Approximate values from a learned model for materials that may not exist:

When amorphous Si67Sc33 oxide is calculated with ML-HSE06 (remark: a learned potential made the glass), the estimated E_gap (incl. tail states) is 5.62 eV. When tetragonal LaBi2O4F in No. 123 is calculated with ML-r2SCAN, the bulk modulus B is 80 GPa. When monoclinic Y3BiSe6 in No. 11 is calculated with ML-HSE06, the ε_inf is 8.4. When amorphous Si60S37Sb3 is calculated with ML-r²SCAN+rVV10 (remark: a learned potential made the glass), the energy of formation from the elements is -0.21 eV/atom. When hexagonal Ni3MgInGa in No. 187 is calculated with ML-r2SCAN, the electrical resistivity at 300 K is 9.6 micro-ohm cm. When monoclinic Cs4Sr3SnH6F6 in No. 15 (300 K) is calculated with ML-r2SCAN, the lattice thermal conductivity without isotope scattering is 0.95 W/(m K). We ran ML-r2SCAN on Ba2MgH6 in Fm-3m (at 300 K) and found that its lattice thermal conductivity without isotope scattering is 8.1 W/(m K). When the interface of GaSb with In0.3125Al0.6875As0.5Sb0.5, strained to GaSb (001) is calculated with ML-HSE06 with spin–orbit coupling (remark: this method failed a lab check), the band offset VBM(first layer) − VBM(second layer) is 0.53 eV. When V_Hf migration in tetragonal Hf5Mn8Al9Fe24Mo2 in No. 134 (path: the easiest) is calculated with ML-r²SCAN on a learned potential's paths, the migration energy ΔE_m is 1.87 eV. When the Pnma BaCu2Se2(101)/Pmna PdP2O6(210) heterojunction is calculated with ML-r²SCAN+rVV10 with HSE06 band edges, the band offset VBM(film) − VBM(substrate) is 1.54 eV. When tetragonal Ba2Ca2PAsO in No. 107 is calculated with ML-r²SCAN and r²SCAN+rVV10, the static relative permittivity is 22.4. We ran ML-HSE06 on a Cr substitutional on Na in orthorhombic Na2AuSb in No. 63 (remark: further charges may be stable) and found that its (+/0) donor level above the valence band is 0.27 eV.